Crystal  Symmetry  Case  Method  Remark  (+1/0) CTL below the CBM [eV]
rhombohedral InAlP₂  R3m, #160  P_In center  ML-DD-RSH-CAM  further charges may be stable  0.97
rhombohedral CsNdS₂  R3̄m, #166  Cl_S center  ML-r2SCAN+rVV10 with HSE06 band edges  further charges may be stable; 4f levels left out  0.04
trigonal BaSrZn₂O₂Se₂  P3m1, #156  Ni_Sr center  ML-HSE06  further charges may be stable  2.71
monoclinic CaMgSn₂O₆  C2/c, #15  Eu_Ca center  ML-HSE06  further charges may be stable  1.03